These calculated values have been blurred a little, so none is exact

Crystal	Symmetry	Case	Functional	Remark	Result
α-quartz SiO2	-	vacancy on the Si sublattice and substitutional Sn on the Si site side by side	approximate HSE06	Sn_Si–v_Si(-1) can rearrange into a lower defect; Sn_Si–v_Si(-2) can rearrange into a lower defect; Sn_Si–v_Si(-2) may not be converged; Sn_Si–v_Si can rearrange into a lower defect	-1/-2 ionization level above the VBM 5.01 eV
zinc-blende GaP	-	S_P-V_P pair	approximate HSE06	the host may rearrange around S_P–v_P(0); S_P–v_P(-1) can rearrange into a lower defect; the host may rearrange around S_P–v_P(-1); S_P–v_P can rearrange into a lower defect	transition level above valence band (0/-1) 1.74 eV
monoclinic HfO2	P21/c	C_O substitutional defect with one W atom in place of a host Hf atom as its nearest neighbour	approximate HSE06	C_O–W_Hf can rearrange into a lower defect	thermodynamic -2/-3 level above the valence band 5.72 eV
wurtzite AlN	-	nearest-neighbour pair of the Al monovacancy and substitutional Be on the Al site	approximate HSE06	Be_Al–v_Al(+2) can rearrange into a lower defect; the host may rearrange around Be_Al–v_Al(+2); Be_Al–v_Al(+1) can rearrange into a lower defect; the host may rearrange around Be_Al–v_Al(+1); Be_Al–v_Al can rearrange into a lower defect	position of the +2/+1 level above the VBM 0.75 eV
cubic Y2O3	Ia-3	Ge_Y-Hf_Y pair	approximate HSE06	-	energy of the +2/0 transition above the valence band top 3.35 eV
zinc-blende GaAs	F-43m	1NN complex of one B atom in place of a host Ga atom with substitutional N on the As site	approximate HSE06	B_Ga–N_As(-2) has rearranged away from the named sites	E(0/-2) − E_VBM 0.91 eV
Hf0.5Zr0.5O2 in hafnia's polar orthorhombic form, with Hf and Zr in alternate (001) planes	-	nearest-neighbor pair of a H atom at an interstitial site and an Y_Hf substitution	approximate HSE06	-	energy of the +1/0 transition above the valence band top 0.32 eV
wurtzite GaN	-	nearest-neighbour configuration of a single Mg atom replacing Ga and Sc occupying one Ga site	approximate HSE06	-	transition level above valence band (0/-1) 0.08 eV
MgO	Fm-3m	N_O-H_i complex	approximate HSE06	-	thermodynamic charge transition level (+1/0) from the valence band 0.85 eV
monoclinic ZrO2	-	complex of Sr in place of one Zr atom and a H_i interstitial	approximate HSE06	the host may rearrange around Sr_Zr–H_i(+2); a lower state of Sr_Zr–H_i(+2) may be missing; the host may rearrange around Sr_Zr–H_i(+1)	ε(+2/+1) referenced to the valence band edge 0.11 eV
alpha-quartz GeO2	P3121	Al replacing a Ge atom next to an Y atom occupying a Ge site	approximate HSE06	Al_Ge–Y_Ge can rearrange into a lower defect	location of ε(0/-1) above the valence band edge 2.94 eV
orthorhombic Si2N2O	-	complex of a C_N substitution and a N_O substitution	approximate HSE06	-	energy of the +1/0 transition above the valence band top 0.61 eV